# Learned estimates of DFT results for possibly hypothetical materials (not simulated directly)

formula & functional & remark & result \\
\hline
cubic potassium chloride (100)/rhombohedral copper aluminum oxide (01$\bar{1}$2) & ML-r2SCAN+rVV10 with HSE06 band edges & - & band offset VBM(KCl) − VBM(CuAlO$_{2}$) -2.35 eV \\
orthorhombic germanium monosulfide (001)/cubic barium selenide (100) & ML-r2SCAN+rVV10 with HSE06 band edges & - & band offset VBM(GeS) − VBM(BaSe) 0.57 eV \\
tetragonal CdZnTe$_{2}$(100) [zincblende (110)]/rock-salt potassium iodide (110) & ML-r2SCAN+rVV10 with HSE06 band edges & - & band offset VBM(CdZnTe$_{2}$) − VBM(KI) 1.69 eV \\
monoclinic manganese phosphorus trisulfide (001)/monoclinic lanthanum vanadate (001) & ML-r2SCAN+rVV10 with HSE06 band edges & - & band offset VBM(MnPS$_{3}$) − VBM(LaVO$_{4}$) 1.55 eV \\
anti-Ruddlesden-Popper Ca$_{4}$P$_{2}$O(101)/orthorhombic barium bromide (001), fit 2 & ML-r2SCAN+rVV10 with HSE06 band edges & - & band offset VBM(Ca$_{4}$P$_{2}$O) − VBM(BaBr$_{2}$) 2.96 eV \\
Pm-3m KMgF3(100) on C2221 Y3TaO7(100) & ML-r2SCAN+rVV10 with HSE06 band edges & - & band offset VBM(KMgF$_{3}$) − VBM(Y$_{3}$TaO$_{7}$) -3.44 eV \\
R3m CsGeI3(11-20) on P-4m2 InGaAs2(001) [zincblende (100)] & ML-r2SCAN+rVV10 with HSE06 band edges & - & band offset VBM(CsGeI$_{3}$) − VBM(InGaAs$_{2}$) -0.50 eV \\
trigonal thulium oxysulfide (01$\bar{1}$1)/cubic barium telluride (100) & ML-r2SCAN+rVV10 with HSE06 band edges & 4f levels left out & band offset VBM(Tm$_{2}$O$_{2}$S) − VBM(BaTe) -1.28 eV \\